Estimated by a model fitted to DFT

estimated r2SCAN+rVV10 gives a film of tellurium(10-10) on MgTe2O5(110) a work of separation of 0.27 J/m^2.

estimated r2SCAN+rVV10 predicts that a film of zirconium disulfide (0001) on rubidium azide (100) has a work of separation of 0.27 J/m^2.

estimated r2SCAN+rVV10 gives a film of zirconium trialuminide (101) on lithium telluride (111) (remark: this method failed a lab check: work of separation) a work of separation of 0.71 J/m^2.

estimated r2SCAN+rVV10 predicts that a film of PtCoO2(11-20) on yttrium diboride (11-20) has a work of separation of 2.98 J/m^2.